Task: estimate the ML-HSE06 on a learned potential's paths result for germanium interstitial migration in monoclinic In₂GeTe₇Se₅I₄ (#7) (ion charge: 2, path: the easiest).
Answer: migration energy 0.63 eV

Task: estimate the ML-r2SCAN+rVV10 with HSE06 band edges result for cubic TiN (100) on hexagonal MoS₂ (0001) (remark: this method failed a lab check).
Answer: n-type SBH 0.30 eV